Predictions of a model fitted to DFT for real and hypothetical materials (not simulated directly):

We ran ML-HSE06 + SOC on GaSb/Al0.5Ga0.5As0.125Sb0.875 on InP(110) (remark: this method failed a lab check) and found that its conduction band lineup (Al<sub>0.5</sub>Ga<sub>0.5</sub>As<sub>0.125</sub>Sb<sub>0.875</sub> measured from GaSb) is 0.07 eV.

When amorphous aluminum-selenium (6 at.% Al and 94 at.% Se) is calculated with ML-r²SCAN+rVV10 (remark: a learned potential made the glass), the volumetric mass density is 4.11 g/cm³.